Machine-learning estimates, not calculations

[ML-predicted r2SCAN+rVV10] CdF2 (111) (Fm-3m)/Na3As (0001) (P63/mmc): work of separation = 0.77 J/m²
[ML-predicted r2SCAN+rVV10] ZrSiS (001) (P4/nmm)/K2PdCl6 (111) (Fm-3m) (remark: this method failed a lab check: work of separation): work of separation = 0.3 J/m²
[ML-predicted r2SCAN+rVV10] Fm-3m Ag(100) on P4/nmm TaMoN(001): work of separation = 1.57 J/m²
[ML-predicted r2SCAN+rVV10] Al (111) coating on SnO (001) (remark: this method failed a lab check: a work of adhesion's change between two substrates): work of separation = 0.54 J/m²
[ML-predicted r2SCAN+rVV10] Pd2B (110) (Pnnm)/TlI (001) (Cmcm) (remark: this method failed a lab check: work of separation): work of separation = 0.99 J/m²
[ML-predicted r2SCAN+rVV10] B6P (10-11) (R-3m)/Cu2HgSiTe4 (110) (I-42m): work of separation = 1.2 J/m²
[ML-predicted r2SCAN+rVV10] P63/mmc Zr3Al3C5(0001) on I-4 Ti3Ge(101): work of separation = 2.68 J/m²
[ML-predicted r2SCAN+rVV10] TaTe2 (20-1) (C2/m)/ZnPtF6 (01-12) (R-3) (remark: this method failed a lab check: work of separation): work of separation = 0.35 J/m²
[ML-predicted r2SCAN+rVV10] R32 Ni3Se2(10-11) on Fm-3m VN(100): work of separation = 1.13 J/m²
[ML-predicted r2SCAN+rVV10] Hf5Si3 (0001) (P63/mcm)/Ti2GaN (0001) (P63/mmc): work of separation = 4.44 J/m²
[ML-predicted r2SCAN+rVV10] Pd (100) (Fm-3m)/CuCrO2 (1-102) (R-3m) (remark: this method failed a lab check: work of separation): work of separation = 1.83 J/m²
[ML-predicted r2SCAN+rVV10] Fd-3m YRh2(111) on Fm-3m VH2(111): work of separation = 2.64 J/m²
[ML-predicted r2SCAN+rVV10] BaSiN2 (010) (Cmce)/Zn2PN3 (100) (Cmc21): work of separation = 0.6 J/m²
[ML-predicted r2SCAN+rVV10] IrO2 (101) (P42/mnm)/HfMo2 (110) (Fd-3m): work of separation = 5.1 J/m²
[ML-predicted r2SCAN+rVV10] TaNi2 (110) (I4/mmm)/CaI2 (0001) (P-3m1) (remark: this method failed a lab check: work of separation): work of separation = 0.45 J/m²
[ML-predicted r2SCAN+rVV10] Pbcm PbO(100) on P63/mmc Na3Sb(0001): work of separation = 0.31 J/m²
[ML-predicted r2SCAN+rVV10] Re (0001) (P63/mmc)/TaC (100) (Fm-3m): work of separation = 3.59 J/m²
[ML-predicted r2SCAN+rVV10] Os(0001) on N-ended TaN(11−21) (ε-TaN structure) (remark: this method has passed no lab check, and failed one on pairs that react): work of separation = 3.2 J/m²
[ML-predicted r2SCAN+rVV10] PaAs (100) (Fm-3m)/ThP (100) (Fm-3m): work of separation = 2.47 J/m²
[ML-predicted r2SCAN+rVV10] Fm-3m Cu(100) on F-43m TiNiSn(110) (remark: this method failed a lab check: work of separation): work of separation = 3.05 J/m²
[ML-predicted r2SCAN+rVV10] Ir2P (110) (Fm-3m)/HfGe2 (021) (Cmcm): work of separation = 2.76 J/m²
[ML-predicted r2SCAN+rVV10] ScGe (001) (Cmcm)/Zr (10-10) (P63/mmc): work of separation = 2.77 J/m²
[ML-predicted r2SCAN+rVV10] MoC (10-10) (P-6m2)/FeAl3Si2 (001) (Pbcn): work of separation = 3.47 J/m²
[ML-predicted r2SCAN+rVV10] TiN (100) (Fm-3m)/KAuO2 (001) (Pmmm) (remark: this method failed a lab check: work of separation): work of separation = 0.22 J/m²